Estimates for ideal, clean interfaces

[ML-r²SCAN+rVV10] orthorhombic CrSBr(001) grown on orthorhombic Si₂CN₄(100): interface separation energy = 0.24 J/m²
[ML-r²SCAN+rVV10] cubic ZrIr₃(111) grown on A15 Cr₃Si(111): interface separation energy = 5.01 J/m²
[ML-r²SCAN+rVV10] Tl(0001)/Ta-ended TaN(101̄1) (tungsten carbide structure) interface (remark: this method has passed no lab check, and failed one on pairs that react): work of interfacial separation per unit area = 2.11 J/m²
[ML-r²SCAN+rVV10] cubic LaRh₂(100) grown on hexagonal ZnO(112̄0) (remark: this method failed a lab check: work of separation): interface separation energy = 2.14 J/m²
[ML-r²SCAN+rVV10] cubic Fe(110) grown on orthorhombic V₃B₄(110): interface separation energy = 4.65 J/m²
[ML-r²SCAN+rVV10] P63/mmc Hf(0001) on Pm-3m CsCl(110) (remark: this method failed a lab check: work of separation): interface separation energy = 0.66 J/m²
[ML-r²SCAN+rVV10] trigonal Ti₂O(101̄0) grown on orthorhombic PbZrO₃(011) (remark: this method failed a lab check: work of separation): interface separation energy = 3.2 J/m²
[ML-r²SCAN+rVV10] Im-3m Nb(110) on Pnma ThS2(001) (remark: this method failed a lab check: work of separation): interface separation energy = 2.48 J/m²
[ML-r²SCAN+rVV10] Pm-3m SrTl(110) on P6/mmm YSi2(10-10): interface separation energy = 1.49 J/m²
[ML-r²SCAN+rVV10] Pb(111) on BeO(11−20) (wurtzite structure) (remark: this method failed a lab check: a work of adhesion's change between two substrates): work of interfacial separation per unit area = 0.37 J/m²
[ML-r²SCAN+rVV10] Pm-3m LaZn(111) on P42/mnm CoGa3(001): interface separation energy = 2.85 J/m²
[ML-r²SCAN+rVV10] Pnma Co2Si(101) on Cmcm TiSi2(010): interface separation energy = 4.75 J/m²
[ML-r²SCAN+rVV10] Fm-3m Ag(100) on I4mm Pb2ZrTiO6(110) [perovskite (100)] (remark: this method failed a lab check: work of separation): interface separation energy = 1.07 J/m²
[ML-r²SCAN+rVV10] tetragonal Zr₅Te₄(110) grown on cubic Ir(100): interface separation energy = 2.91 J/m²
[ML-r²SCAN+rVV10] P63/mmc Be(0001) on Fddd RuAl2(001) (remark: this method failed a lab check: work of separation): interface separation energy = 3.14 J/m²
[ML-r²SCAN+rVV10] Pmmn Cu3Ge(100) on I-42d CuInSe2(101) (remark: this method failed a lab check: work of separation): interface separation energy = 1.14 J/m²
[ML-r²SCAN+rVV10] rhombohedral BaGeF₆(011̄2) grown on orthorhombic Si₂CN₄(100): interface separation energy = 0.68 J/m²
[ML-r²SCAN+rVV10] tetragonal CuGaS₂(110) grown on cubic KHgF₃(110): interface separation energy = 1.18 J/m²
[ML-r²SCAN+rVV10] α-V₃S(100) grown on hexagonal NbAu₂(101̄1): interface separation energy = 3.45 J/m²
[ML-r²SCAN+rVV10] F-43m GaSb(111)A on P63/mmc SrCuAs(11-20): interface separation energy = 1.09 J/m²
[ML-r²SCAN+rVV10] cubic Sc₃InN(100) grown on C15 PrMg₂(100): interface separation energy = 2.17 J/m²
[ML-r²SCAN+rVV10] rhombohedral CuGaO₂(011̄2) grown on zinc-blende ZnTe(100): interface separation energy = 0.72 J/m²
[ML-r²SCAN+rVV10] Pm-3m RuAl(111) on P-6m2 InSe(0001) (remark: this method failed a lab check: work of separation): interface separation energy = 1.94 J/m²
[ML-r²SCAN+rVV10] P4/mmm FeNi(001) on P-6m2 MoP(0001): interface separation energy = 4.93 J/m²